# Output of a DFT surrogate for materials that may not exist (not first-principles results)

| formula | symmetry | method | remark | highest phonon wavenumber at q = 0 (without LO–TO splitting) [cm-1] |
|---|---|---|---|---|
| Ba2SrGe | Cmcm | ML-DFT-r2SCAN | without LO-TO splitting | 133 |
| Rb3PS4 | Pnma | ML-r²SCAN+rVV10 | without LO-TO splitting | 571 |
| Zr3As | Fm-3m | ML-DFT-r2SCAN | without LO-TO splitting | 213 |
| Rb5Li2Mg4H2F13 | I-4 | ML-r²SCAN+U | without LO-TO splitting | 1016 |
| La2Zn2Cr3Ge3Ru3O23 | R3 | ML-r²SCAN+U | without LO-TO splitting | 769 |
| RuIrO4 | Cmmm | ML-DFT-r2SCAN | without LO-TO splitting | 726 |
| Na2Pt(BO3)2 | R-3 | ML-DFT-r2SCAN | without LO-TO splitting | 1292 |
| YRh3B2 | P6/mmm | ML-DFT-r2SCAN | without LO-TO splitting | 589 |
| ThZnAsN | P321 | ML-r²SCAN+rVV10 | without LO-TO splitting | 545 |
| BaO | P63mc | ML-DFT-r2SCAN | without LO-TO splitting | 306 |
| SrSe4O9 | Pmmn | ML-r²SCANh | without LO-TO splitting | 934 |
| NbO(AsO4) | Cc | ML-DFT-r2SCAN | without LO-TO splitting | 1004 |
| Sr2LaF7 | P3m1 | ML-DFT-r2SCAN | without LO-TO splitting | 418 |
| Al5As3S3 | R-3 | ML-HSEsol | without LO-TO splitting | 494 |
| LaTiCu3O8 | Pbcn | ML-DFT-r2SCAN | without LO-TO splitting | 777 |
| Zr2Ni2GaBi | I-42d | ML-DFT-r2SCAN | without LO-TO splitting | 249 |